ML estimates (not simulated directly):

With ML-r²SCAN, we obtain for amorphous Cu62La20Co18 (remark: a learned potential made the glass) a per-atom formation energy of 0.01 eV/atom.